A (011̄2) slab of V₂Ga₅P₃O₂₀ (P3m1) was studied in ML-r²SCAN, where its ionization potential equals 7.67 eV.
Within ML-r2SCAN+rVV10 with HSE06 band edges, the TiSe₂/PdS₂ monolayer junction (remark: this method failed a lab check) is found to have a φBn of 1.34 eV.